Read every value below as a machine-learned estimate of what the stated method would give, not as a calculation or measurement. Some random noise has been added.

At the ML-HSE06 level, the complex binding energy (sum of the two neutral formation energies minus that of the neutral pair) for MoS2 (P63/mmc) in which the Mo monovacancy has captured one Na atom in an interstitial position is 1.82 eV.
Based on ML-HSE06, the sequential binding energy (energy with which the preformed neutral cluster holds one further neutral interstitial) for the Ni interstitial added to the vacancy-dopant cluster Ga3V in Si is estimated at about 1.7 eV.
Estimated segregation energy (dopant energy at the best interface site minus that inside the semiconductor) for Hf at an interstitial site at the interface of SiGe(001) with an overlayer of amorphous Ca0.8Ge0.2O1.2 (remark: an idealized interface; a learned potential made the glass) (ML-r2SCAN): about -3.6 eV.
System: a layer of Cd(0001) on a substrate of FeSi-type CoSi(110) with a sheet density of 7.4e14 P atoms per cm² sandwiched between them (remark: this method has passed no lab check, and failed one on pairs that react); functional: ML-r2SCAN+rVV10; impurity-modified work of separation: 0.9 J/m2.
